According to ML-r2SCAN meta-GGA, Hf3V2Ga3 (Immm) has a min. plasma freq. of 1.6 eV.

At the ML-r2SCAN meta-GGA level, monoclinic LiBa₂HgO₆ (P2/c) shows a DOS(EF) (with SOC) of 0.45 per eV per atom.

At the ML-r²SCAN shifted to the HSE06 gap level, trigonal Li₄ZnC₆N₁₀ (P3) shows a refractive index n (λ → ∞) of 1.8.

According to ML-r²SCAN+U, monoclinic MgNiP₂O₇ (P2₁/c) has an estimated Eg^dir of 4.3 eV.

At the ML-r²SCAN+rVV10 level, monoclinic Nb₄TcSbOF₅ (P2₁/c) shows an estimated energy gap including spin-orbit interaction of 0.0 eV.

At the ML-r2SCAN meta-GGA level, orthorhombic Zn₂OS (Pmmn) shows a zero-point energy (ZPE) of 46 meV/atom.

At the ML-r²SCAN+rVV10 level, Cmcm VB(010) on Pm-3m Ca3SnO(110) shows a potential step due to the interface dipole of 2.1 eV.

According to ML-r2SCAN meta-GGA, LuGa2FeNi4B2C2 (I4mm) has a first (lowest) plasmon energy of 18 eV.

At the ML-r²SCAN+rVV10 level, monoclinic La₄AsSn₂S (P2/m) shows a real part ε1 of the complex permittivity for 633 nm light of 4.

At the ML-r2SCAN meta-GGA level, orthorhombic ScCu₅Pd₇ (Imm2) shows an ε2^inter(0.5 eV) of 78.

At the ML-r²SCAN+rVV10 level, cubic BiY₄S₈ (F4̄3m) shows a volume of 27 A^3/atom.

At the ML-r²SCAN with HSE06 band edges level, Li on Be's site in HgBeSe2 (Pna21) (in the growth that favours it most) (remark: further charges may be stable) shows an E_f(q = 0, EF = E_VBM) of 1.0 eV.